| Crystal | Space group | System | Functional | Remark | Result |
|---|---|---|---|---|---|
| Li2Ca9Ge4N12 | Ibam | - | ML-r²SCAN+rVV10 | - | estimated band gap 2.6 eV |
| GaSb/Ga0.625Al0.375N heterojunction (substrate: AlN(0001)) | - | - | ML-HSE06 + SOC | this method failed a lab check | hole barrier from the first layer into the second 2.4 eV |
| CaYCuS3 | Cmcm | (001) surface, from the bulk band edges | ML-DFT (r2SCAN) | - | ionization potential 5.2 eV |
| amorphous Ba53Al47 oxide | - | - | ML-r²SCAN with HSE06's shift | a learned potential made the glass; this method failed a lab check | estimated Tauc gap 4.7 eV |
| La2CrO5 | Pnma | (110) surface | ML-DFT (r2SCAN) | - | surface energy 0.8 J/m² |
| AgCuHf2 | I4mm | (110) surface | ML-DFT-PBEsol | - | work function 4.3 eV |
| PtY6O12 | R-3 | - | ML-r²SCAN+rVV10 | - | mean electron mass 10 electron masses |
| AlN (10-10) contacted by Ta5Sb4 | - | - | ML-DFT (r2SCAN) | - | interface energy 2.3 J/m² |
| CrNiAgF6 | P-31c | - | ML-r²SCAN+rVV10 and HSE06 | - | electronic permittivity 2.5 |
| GeSe (001) on top of AgInO2 (01-12) | - | - | ML-r²SCAN+rVV10 with HSE06 band edges | - | valence offset (film less substrate) 1.4 eV |
| Be9Ti6ThSi3Ge3 | Pmm2 | - | ML-DFT (r2SCAN) | - | resistivity at 300 K 25 μΩ cm |
| Rb5Se2I | I4/mcm | (001) surface, from the bulk band edges | ML-r²SCAN+rVV10 | - | ionization potential 3.4 eV |
| GaNO4 | Pbcm | (001) surface | ML-r²SCAN+rVV10 | - | ionization potential 8.2 eV |
| Al9Co3La2 | Cmcm | - | ML-DFT (r2SCAN) | - | bulk modulus 104 GPa |
| NaLa4O7 | C2/m | (111) surface | ML-DFT (r2SCAN) | - | surface energy 0.7 J/m² |
| LiCO2 | Imm2 | - | ML-DFT (r2SCAN) | - | static permittivity 5.3 |
| GeS (001) contacted by TaAs2 (100) | - | - | ML-r²SCAN+rVV10 with HSE06 band edges | this method failed a lab check | electron barrier 1.1 eV |
| Nb14CrO15 | Pmmm | - | ML-DFT (r2SCAN) | - | estimated band gap 0.0 eV |
| Cu16MgY2 | R3m | - | ML-DFT (r2SCAN) | - | estimated band gap 0.0 eV |
| Ni2BaF6 | P42/mnm | - | ML-hybrid DFT (HSE06) | - | estimated band gap 6.2 eV |
| glassy GePTeSe (atomic ratio Ge:P:Te:Se = 5:16:40:39) | - | - | ML-r²SCAN+rVV10 | a learned potential made the glass | density 4.7 g/cm³ |
| C11H14FN3O2S | P-1 | - | ML-r²SCAN+rVV10 | - | mean electron mass 7 electron masses |
| Au2BaSiS4 | P422 | - | an ML model of an optimally tuned hybrid with spin-orbit coupling | - | estimated band gap 2.5 eV |
| Ir5NiCo2V | C2/m | neutral Ni-site vacancy (v_{Ni}), under nickel-rich conditions | ML-DFT (r2SCAN) | - | defect formation energy 1.9 eV |